Output of a DFT surrogate for possibly hypothetical materials (not first-principles results):

compound & space group & method & F$_{vib}$(600 K) [meV/atom] \\
\hline
VO(TaO$_4$) & P4/n, #85 & ML-r2SCAN+rVV10 & -36 \\
Na10SrGe12 & I-43m & ML-r²SCAN & -193 \\
scandium copper nickel oxide (Sc$_4$CuNiO$_5$) & Amm2, #38 & ML-r2SCAN+U & -60 \\
Sc5ZrN6 & C2/m & ML-r²SCAN & -20 \\
Ca$_2$Ti$_3$Cd$_2$GeO$_{12}$ & C2/m, #12 & ML-r²SCAN & -50 \\
intermetallic Li$_2$Cu & P6/mmm, #191 & ML-r²SCAN & -107 \\
C10H6CaN6NaO8 & P-1 & ML-r2SCAN+rVV10 & 84 \\
Zn2Sn2GeAs5 & I-4 & ML-r²SCAN & -180 \\
BiLuSe3 & R3m & ML-r2SCAN+rVV10 & -216 \\
K$_2$Mo$_3$O$_9$(SeO$_3$) & P6$_3$, #173 & ML-r²SCAN & -59 \\
silver bismuth oxide (Ag$_4$Bi$_2$O$_5$) & Pnna, #52 & ML-r²SCAN & -149 \\
silver nickel aluminum fluoride (Ag$_2$NiAlF$_7$) & Pmc2$_1$, #26 & ML-r2SCAN+U & -103 \\
Tb$_2$Ir$_7$S$_2$I$_{21}$O$_{43}$ & P3, #143 & ML-r²SCAN & -90 \\
Cs$_2$Mo$_3$O$_9$(SiO$_3$) & P6$_3$, #173 & ML-r²SCAN & -57 \\
ordered Cs$_{0.5}$Rb$_{0.5}$CO$_2$ & Pnma, #62 & ML-r²SCAN & -68 \\
C$_6$H$_4$BeN$_4$S$_2$ & P2$_1$/m, #11 & ML-r2SCAN+rVV10 & 93 \\
As2CdS4 & C2/m & ML-r2SCAN+rVV10 & -155 \\
barium cadmium fluoride (Ba$_2$Cd$_3$F$_{10}$) & C2/m, #12 & ML-r²SCAN & -136 \\
strontium rhodium oxide (SrRhO$_4$) & Pbcm, #57 & ML-r²SCAN & -61 \\
cobalt zirconium fluoride (Co$_3$ZrF$_{10}$) & Cmcm, #63 & ML-r²SCAN & -88 \\
strontium scandium sulfide (SrSc$_2$S$_4$) & Cmcm, #63 & ML-r²SCAN & -123 \\
intermetallic Zr$_5$Ni$_3$Ag$_4$Sn$_3$ & Pnma, #62 & ML-r²SCAN & -179 \\
CaSiF6 & R-3 & ML-r²SCAN & -57 \\
zinc vanadium oxide (ZnV$_2$O$_6$) & P$\bar{3}$1m, #162 & ML-r²SCAN & -32 \\